Machine-learning estimates, not calculations

When the -1 state of N on interstitial sites in Ga2O3 (β-phase) is calculated with ML-r2SCAN, the migration barrier is 1.16 eV. We ran ML-HSE06 on vanadium in an interstitial position neighboring cobalt in an interstitial position in zinc-blende GaAs (remark: shallow levels aren't counted) and found that its transition level above valence band (+3/+2) is 0.01 eV. When one Ta atom in place of a host Hf atom paired with the Mo_Hf substitutional defect at nearest-neighbour distance in o-HfO2 [Pca21] is calculated with estimated HSE06 (remark: shallow levels aren't counted), the E(+1/0) − E_VBM is 4.34 eV. We ran estimated HSE06 on a Cu interstitial paired with an O_i interstitial in 4H-SiC (remark: shallow levels aren't counted) and found that its energy of the +1/-1 transition above the valence band top is 2.14 eV. When substitutional Al on the Ge site next to F at an interstitial site in quartz-type GeO2 is calculated with surrogate HSE06 (remark: shallow levels aren't counted), the E_C − ε(0/-1) is 3.35 eV. We ran surrogate HSE06 on an arsenic atom occupying an aluminum site paired with a Ti_Al substitution in α-Al2O3 (remark: shallow levels aren't counted) and found that its +3/+2 thermodynamic level (from VBM) is 3.19 eV. When Y replacing a Ga atom beside substitutional Ba on the Ga sublattice in wurtzite GaN is calculated with surrogate HSE06 (remark: shallow levels aren't counted), the transition level above valence band (+1/0) is 0.64 eV. When the +2 state of Ni on Ti moving with a neighbouring V_Ti in TiO2 (anatase) is calculated with ML-estimated r2SCAN, the hopping barrier for long-range diffusion is 2.48 eV. When a vacancy of S next to interstitial Zn in zinc-blende ZnS [F-43m] is calculated with ML-HSE06, the binding energy in the neutral charge state is 2.2 eV. We ran ML-estimated HSE06 on substitutional Ag on the Si sublattice next to Ge at a Zr site in ZrSiO4 [I41/amd] and found that its neutral binding energy is 0.94 eV. When interstitially diffusing P in the -1 charge state in In2O3 [Ia-3] (bixbyite) is calculated with ML-HSE06, the kinetic barrier to long-range diffusion is 1.6 eV. When Si-site Ru with an adjacent Si vacancy in orthorhombic NiSi is calculated with surrogate r2SCAN, the diffusion barrier is 1.94 eV. We ran ML-estimated HSE06 on F on C's site next to Sn on C's site in C [Fd-3m] and found that its charge-neutral pair binding energy is 4.18 eV. We ran ML-HSE06 on a complex of cadmium on the yttrium site and an O_Y substitution in bixbyite Y2O3 and found that its binding energy of the complex formed via Cd_Y(-1) + O_Y(-1) → Cd_Y–O_Y(-2) is 0.32 eV. We ran ML-predicted HSE06 on one S atom in place of a host Si atom immediately neighbouring a single K interstitial in diamond cubic Si [Fd-3m] (remark: shallow levels aren't counted) and found that its +2/+1 level relative to the VBM is 0.13 eV. When interstitial Co atoms [0] in LiTaO3 [R3c] (rhombohedral) is calculated with estimated r2SCAN, the migration energy is 0.78 eV.